Estimated by a model fitted to DFT

compound  functional  remark  W_sep [J m-2]
orthorhombic FeAl6(001)/cubic aluminum(100)  estimated r2SCAN+rVV10  -  1.86
hafnium(0001)/lithium phosphate (110) stack  estimated r2SCAN+rVV10  this method failed a lab check: a work of adhesion's change between two substrates  0.85
cubic iridium(100)/tetragonal CuAu(101)  estimated r2SCAN+rVV10  -  3.87
rhombohedral lithium cobalt oxide (10-14)/tetragonal Cu2CdSnTe4(001)  estimated r2SCAN+rVV10  -  0.51
I4/mcm Nb5Ge3(110) on P63/mmc Zn(10-10)  estimated r2SCAN+rVV10  -  3.06
monoclinic tantalum diantimonide (10-1)/trigonal SrMg2Bi2(10-11)  estimated r2SCAN+rVV10  this method failed a lab check: work of separation  0.61
hexagonal ScAl3C3(0001)/cubic zinc selenide (100)  estimated r2SCAN+rVV10  -  2.37
hexagonal cobalt(10-10)/rhombohedral barium hexafluorogermanate (01-12)  estimated r2SCAN+rVV10  this method failed a lab check: work of separation  0.55
hexagonal Ta2GaC(0001)/hexagonal ruthenium(0001)  estimated r2SCAN+rVV10  -  6.02
tetragonal V8N(100)/cubic cadmium selenide (110)  estimated r2SCAN+rVV10  this method failed a lab check: work of separation  2.56
P4/mmm BaNb4O6(100) on Fm-3m ThP(100)  estimated r2SCAN+rVV10  -  2.35
tetragonal Ti3Ge(101)/tetragonal CdZnTe2(100) [zincblende (110)]  estimated r2SCAN+rVV10  this method failed a lab check: work of separation  1.66
cubic Co2FeAl(100)/cubic cadmium sulfide (100)  estimated r2SCAN+rVV10  this method failed a lab check: work of separation  2.47
rhombohedral gallium oxide (0001)/tetragonal zirconia(001)  estimated r2SCAN+rVV10  -  1.17
silica(001) [I-42d]/orthorhombic dicalcium silicide (001)  estimated r2SCAN+rVV10  -  2.47
hexagonal chromium antimonide (10-10)/hexagonal molybdenum mononitride (10-10)  estimated r2SCAN+rVV10  -  2.37
cubic Ir3Ge7(100)/cubic nickel(100)  estimated r2SCAN+rVV10  -  3.54
W(110) on TiSi2(010) (C54 structure)  estimated r2SCAN+rVV10  this method has passed no lab check, and failed one on pairs that react  4.41
tetragonal InGaAs2(001) [zincblende (100)]/orthorhombic osmium diphosphide (101)  estimated r2SCAN+rVV10  -  1.7
R-3m MoB2(10-11) on Fm-3m Pd(100)  estimated r2SCAN+rVV10  -  4.52
Fm-3m TiN(100) on P63/mmc NbSe2(0001)  estimated r2SCAN+rVV10  -  1.45
Pt3Sn(111) on Al-ended LiAlO2(101) (γ-LiAlO2 structure)  estimated r2SCAN+rVV10  this method failed a lab check: a work of adhesion's change between two substrates  1.26
trigonal BaMg2Sb2(0001)/hexagonal cadmium selenide (10-10)  estimated r2SCAN+rVV10  -  0.67
cubic HoTl(110)/tetragonal tungsten monoboride (001)  estimated r2SCAN+rVV10  -  2.95
tetragonal zinc indium telluride (100)/orthorhombic indium(I) iodide (001)  estimated r2SCAN+rVV10  -  0.23
cubic lithium(110)/cubic lead sulfide (100)  estimated r2SCAN+rVV10  this method failed a lab check: work of separation  1.42
Pb(111) on Ti-ended Ti5Si3(0001) (Mn5Si3 structure)  estimated r2SCAN+rVV10  this method has passed no lab check, and failed one on pairs that react  1.94
hexagonal Nb3Se4(10-10)/orthorhombic SrGd2O4(001)  estimated r2SCAN+rVV10  this method failed a lab check: work of separation  1.58
tetragonal titanium diantimonide (101)/monoclinic lanthanum vanadate (010)  estimated r2SCAN+rVV10  this method failed a lab check: work of separation  0.93
hexagonal yttrium disilicide (11-20)/orthorhombic cobalt digermanide (111)  estimated r2SCAN+rVV10  -  1.7
Pm-3m AuZn(100) on F-43m CdTe(110)  estimated r2SCAN+rVV10  this method failed a lab check: work of separation  0.86
orthorhombic zirconium disilicide (001)/orthorhombic Zn2PN3(100)  estimated r2SCAN+rVV10  this method failed a lab check: work of separation  1.71